Machine-learning estimates, not calculations

crystal	functional	remark	work of separation W_sep [J/m²]
Fm-3m RbH(110) on F-43m CdSe(110)	estimated r2SCAN+rVV10	-	1.1
tetragonal FePd(001)/orthorhombic PtSi(101) interface	estimated r2SCAN+rVV10	-	3.6
C49 ZrSi₂(010)/orthorhombic InPO₄(011) interface	estimated r2SCAN+rVV10	this method failed a lab check: work of separation	2.4
Pm-3m LaPd3(100) on P6/mmm BaAg5(10-10)	estimated r2SCAN+rVV10	-	2.3
cubic YIr₂(100)/cubic AlP(110) interface	estimated r2SCAN+rVV10	this method failed a lab check: work of separation	2.5
C2 Ni5Ge3(100) on P4/mbm V3B2(100)	estimated r2SCAN+rVV10	-	5.2
Cr(110) on Mo-ended Mo2B(001) (CuAl2 structure)	estimated r2SCAN+rVV10	this method has passed no lab check, and failed one on pairs that react	5
rhombohedral MoS₂(0001)/tetragonal AlGaAs₂(100) [zincblende (110)] interface	estimated r2SCAN+rVV10	-	0.2